Neural-network predictions for materials that may not exist.

compound & space group & system & method & ionization potential [eV] \\
\hline
orthorhombic CaGaPTe & Pmn2_1, No. 31 & (130) face & ML-r²SCAN+rVV10 & 4.60 \\